These calculated values have been blurred a little, so none is exact

monoclinic ZrO2, H_i defect and a vacant O site side by side | approximate HSE06 (remark: the atom fills the vacancy) | binding energy (positive if they attract) (between neutral defects): 2.39 eV
monoclinic HfO2, nearest-neighbour pair of a single F interstitial and one H atom in an interstitial position | approximate HSE06 (remark: F_i–H_i can rearrange into a lower defect; the host may rearrange around F_i(0); F_i can rearrange into a lower defect) | complex binding energy for total charge +1: 0.35 eV
wurtzite AlN, Ca on Al's site next to Ge on Al's site | approximate HSE06 | binding energy associated with Ca_Al(-1) + Ge_Al(+1) → Ca_Al–Ge_Al(0): 0.57 eV
α-quartz SiO2, Ge_Si substitution next to sulfur replacing an oxygen atom | approximate HSE06 (remark: Ge_Si–S_O(+3) may not be converged; the host may rearrange around Ge_Si–S_O(+3); S_O(+2) may not be converged; the host may rearrange around S_O(+2)) | energy released by the reaction Ge_Si(0) + S_O(+2) + h⁺ → Ge_Si–S_O(+3): 0.9 eV
diamond-cubic Ge [Fd-3m], P on the Ge sublattice and an interstitial O atom on neighbouring sites | approximate HSE06 | binding energy (positive if they attract) (between neutral defects): 0.59 eV
alpha-Al2O3 [R-3c], nearest-neighbour pair of Hf substituting for Al and the Ge_Al substitutional defect | approximate HSE06 | binding energy (positive if they attract) (Fermi level at the valence band's top): -0.47 eV
cubic Y2O3 [Ia-3], complex of Al substituting for Y and the O_i defect at nearest-neighbour separation | approximate HSE06 | neutral binding energy: 0.66 eV
wurtzite ZnO, first-neighbour pair formed by a vacant Zn site and a single Mg atom replacing Zn | approximate HSE06 | binding energy (Fermi level at the conduction band's bottom): 0.13 eV
2H-WS2 [P63/mmc], nearest-neighbor pair of Ta replacing a W atom and C replacing a S atom | approximate HSE06 | pair binding energy for a Fermi level at the valence band's top: -0.16 eV
wurtzite GaN, nearest-neighbor pair of Ge at a Ga site and Be in place of one Ga atom | approximate HSE06 | binding energy (positive if they attract) (Be_Ga(-1) + Ge_Ga(+1) → Be_Ga–Ge_Ga(0)): 0.5 eV
4H-SiC [P63mc], nearest-neighbour configuration of substitutional C on the Si site and the N interstitial | approximate HSE06 (remark: the host may rearrange around C_Si–N_i(+3); C_Si–N_i can rearrange into a lower defect; N_i can rearrange into a lower defect) | binding energy (Fermi level at the valence band's top): 3.43 eV
zinc-blende GaSb, Te at a Sb site paired with a Sb vacancy | approximate HSE06 (remark: Te_Sb–v_Sb(0) can rearrange into a lower defect; the host may rearrange around Te_Sb–v_Sb(0); Te_Sb–v_Sb can rearrange into a lower defect; v_Sb(-1) can rearrange into a lower defect; v_Sb can rearrange into a lower defect) | binding energy (positive if they attract) (Te_Sb(+1) + v_Sb(-1) → Te_Sb–v_Sb(0)): 0.48 eV
bulk hexagonal BN, nearest-neighbour configuration of C on the B sublattice and a single N vacancy | approximate HSE06 (remark: C_B–v_N can rearrange into a lower defect) | complex binding energy for total charge +1: 0.67 eV
Hf0.5Zr0.5O2 in hafnia's polar orthorhombic form, with Hf and Zr in alternate (001) planes, tantalum substituting for hafnium beside lanthanum substituting for hafnium | approximate HSE06 | binding energy of the pair in charge state -1: 0.2 eV
diamond cubic Si, single Ni interstitial paired with the Se-on-Si substitution at nearest-neighbour distance | approximate HSE06 | fixed-charge binding energy for Se_Si(+2) + Ni_i(0) → Se_Si–Ni_i(+2): 0.22 eV
cubic AlAs, Be_Al-V_Al pair | approximate HSE06 (remark: the host may rearrange around Be_Al–v_Al(0); Be_Al–v_Al can rearrange into a lower defect; v_Al can rearrange into a lower defect) | E_B (neutral): 0.76 eV
hexagonal La2O3, aluminum in place of one lanthanum atom next to nitrogen in place of one oxygen atom | approximate HSE06 (remark: N_O(+4) may not be converged) | binding energy of the pair in charge state +4: 1.51 eV
orthorhombic Si2N2O, single N vacancy as a nearest neighbour of the Al-on-Si substitution | approximate HSE06 (remark: Al_Si–v_N can rearrange into a lower defect; v_N(0) can rearrange into a lower defect; v_N can rearrange into a lower defect) | binding energy (positive if they attract) (Al_Si(-1) + v_N(0) → Al_Si–v_N(-1)): 0.49 eV
In0.5Ga0.5As, with In and Ga in alternate (001) planes (the real alloy is mostly random), Te on As's site next to Zn on Ga's site | approximate HSE06 | binding energy (positive if they attract) (Te_As(+1) + Zn_Ga(-1) → Te_As–Zn_Ga(0)): 0.26 eV
crystalline InGaZnO4, with Ga and Zn ordered in rows, Li on Zn's site next to a vacancy of Ga | approximate HSE06 (remark: the host may rearrange around Li_Zn–v_Ga(+2); Li_Zn–v_Ga can rearrange into a lower defect; the host may rearrange around v_Ga(0); v_Ga can rearrange into a lower defect) | defect-pair binding energy for Li_Zn(+1) + v_Ga(0) + h⁺ → Li_Zn–v_Ga(+2): 2.56 eV
bulk 2H-MoS2, P_S substitution next to Re in place of one Mo atom | approximate HSE06 (remark: the donor level of Re_Mo is probably too deep) | defect-pair binding energy for P_S(-1) + Re_Mo(+1) → P_S–Re_Mo(0): 0.56 eV
β-Ga2O3 [C2/m], Ti_Ga-Zr_Ga complex | approximate HSE06 | binding energy for Ti_Ga(+1) + Zr_Ga(+1) → Ti_Ga–Zr_Ga(+2): -0.33 eV
β-Si3N4 [P63/m], nearest-neighbour pair of a single Mg atom replacing Si and substitutional Hf on the Si site | approximate HSE06 (remark: the host may rearrange around Hf_Si–Mg_Si(+1)) | complex binding energy for total charge +1: 0.94 eV
cubic In2O3, 1NN complex of Mo occupying one In site with the Zn_In substitutional defect | approximate HSE06 | fixed-charge binding energy for Mo_In(+3) + Zn_In(-1) → Mo_In–Zn_In(+2): 1.22 eV